# Machine-learning estimates for materials that may not exist (not calculations)

When the (10-11) hexagonal CaMg3 surface (P63/mmc) is calculated with ML-r2SCAN, the electron work function is 3.2 eV.